{"compound": "Cs4Rh2CdCl12", "space_group": "R-3m", "method": "ML-r2SCAN and r2SCAN+rVV10", "static permittivity": 5.87}
{"compound": "(001)-oriented BaHf4N6 surface", "space_group": "C2/m", "method": "ML-r2SCAN meta-GGA", "surface energy [J/m²]": 0.92}
{"compound": "amorphous La0.7Al0.3O1.5 on InAlAs2", "method": "ML-r2SCAN with hybrid band edges", "remark": "a learned potential made the glass; this method failed a lab check", "electron barrier [eV]": 2.02}
{"compound": "NbSbO5", "space_group": "P2/c", "system": "(100) surface", "method": "ML-r2SCAN meta-GGA", "surface energy [J/m²]": 1.01}
{"compound": "Bi2Mo2O9", "space_group": "Pbcn", "system": "Bi and Mo on each other's sites, charge: 0", "method": "ML-r2SCAN meta-GGA", "energy to exchange two nearby atoms [eV]": 2.92}
{"compound": "Na6WNiAs4", "space_group": "I222", "system": "(121) surface, from the bulk band edges", "method": "ML-HSE06 hybrid DFT", "ionization potential [eV]": 3.16}
{"compound": "Na4TiTc3C4N", "space_group": "I-4m2", "method": "ML-DFT (PBEsol)", "shear modulus [GPa]": 42.8}
{"compound": "ScAl4In2Ga8PdRh2", "space_group": "Cmmm", "system": "Ga and In on each other's sites, charge: 0", "method": "ML-r2SCAN meta-GGA", "energy to exchange two nearby atoms [eV]": 0.08}
{"compound": "(110)-oriented Rb2CdGeTe4 surface", "space_group": "I-42m", "method": "ML-r2SCAN+rVV10", "ionization potential [eV]": 3.23}
{"compound": "Y2CuHfO6", "space_group": "P21/m", "method": "ML-r2SCAN meta-GGA", "mean electron mass [electron masses]": 2.27}
{"compound": "CuGaICl3", "space_group": "P-4", "method": "ML-r2SCAN+rVV10", "shear modulus [GPa]": 8.5}
{"compound": "amorphous Ta69N31 oxide", "method": "ML-r2SCAN+rVV10", "remark": "a learned potential made the glass", "Young's modulus [GPa]": 83}